Estimated by a model fitted to DFT

diamond cubic Si in Fd-3m, Pd_Si substitutional defect next to an extra C atom between lattice sites
functional: ML-HSE06
remark: shallow levels aren't counted
transition level for +1/0 relative to the VBM: 0.18 eV

C in Fd-3m, Se on C's site next to interstitial K
functional: ML-predicted HSE06
complex binding energy, Se_C(+1) + K_i(+1) → Se_C–K_i(+2): -0.88 eV